compound & symmetry & system & method & VBM depth below vacuum [eV] \\
\hline
C13H14N4O4 & P-1 & (100) surface, from the bulk band edges & ML-HSE & 5.91 \\
LaHf2F11(100) surface & Ibam & from the bulk band edges & ML-r²SCAN & 10.60 \\